Properties predicted by machine learning for possibly hypothetical materials

bilayer CuF(OH) was studied in ML-r2SCAN+rVV10 (remark: this method failed a lab check), where its work of separation equals 0.862 J/m^2. Within ML-HSE06 hybrid DFT, Sr2GaAsSe5 (space group No. 146) is found to have an ion-clamped dielectric constant of 6.52. Within ML-r2SCAN+U and HSE06, Mn3Co3RhO10 (space group R-3) is found to have a static relative permittivity of 12.9. Within ML-r2SCAN+rVV10, Ca5PoSe4 (space group I4/m) is found to have a formation enthalpy of -2.17 eV/atom. Within ML-DD-r2SCANH with spin-orbit coupling, Au2MnSiSe4 (space group No. 31) is found to have an estimated band gap of 1.86 eV. CsLiTlFeF6 (space group No. 216) was studied in ML-r2SCAN, quasi-harmonic to first order, where its direction-averaged linear expansion coefficient α_L(300 K) computed with the r2SCAN functional equals 36.0 10⁻⁶/K. Within ML-r2SCAN meta-GGA, ZrBi deposited on Si(100) is found to have an interfacial energy per unit area (γ_int) of 0.47 J/m^2. The (010) surface of BaSc2Te4 (space group No. 19) was studied in ML-r2SCAN+rVV10, where its ionization potential equals 5.08 eV. Fe3Si deposited on BeTe(001) was studied in ML-r2SCAN with HSE06 band edges (remark: this method failed a lab check), where its E_c − E_F at the interface equals 2.05 eV. Oxygen at the sulfur position (O(S)) in In2SnS4 (space group No. 227) (in the growth that favours it most) was studied in ML-r2SCAN+rVV10 with HSE06 band edges (remark: further charges may be stable), where its ΔH_f (E_F = E_VBM + E_g/2) equals 0.61 eV. InCa2Ga2 (space group P-31c) was studied in ML-r2SCAN+rVV10, where its K_0 equals 45.5 GPa. Within ML-HSE06 + spin-orbit coupling, the Al0.8125Ga0.1875As0.875P0.125/Al0.125Ga0.875As0.25P0.75 interface, coherently strained to (001)-oriented AlP (remark: this method failed a lab check) is found to have an E_c(Al0.125Ga0.875As0.25P0.75) - E_c(Al0.8125Ga0.1875As0.875P0.125) of 0.36 eV. The (104) surface of Rb4ZrTe4 (space group No. 137) was studied in ML-r2SCAN+rVV10, where its ionization potential equals 4.13 eV. Within ML-RPBE, the (103) surface of BaMg2P2 (space group No. 139) is found to have an adsorption energy of atomic hydrogen at the GGA-RPBE level of 0.76 eV. Within ML-HSE06 + spin-orbit coupling, the Ge/In0.0625Al0.0625Ga0.875As interface, coherently strained to (110)-oriented Ge (remark: this method failed a lab check) is found to have an E_c(In0.0625Al0.0625Ga0.875As) - E_c(Ge) of -0.01 eV. Within ML-r2SCAN meta-GGA, the Mo–Sr exchange defect in SrMoO3 (space group No. 12) (charge: 0) is found to have an E_f (close antisite pair) of 4.87 eV.